Formula, Symmetry, System, Theory, Result
Ti2Ga/AlGaN2 (10-10) Schottky contact, -, -, ML-r²SCAN, specific interfacial energy -0.1 J/m^2
MgSnP2, #14, (102) surface, ML-r2SCAN+rVV10, ionisation energy 5.3 eV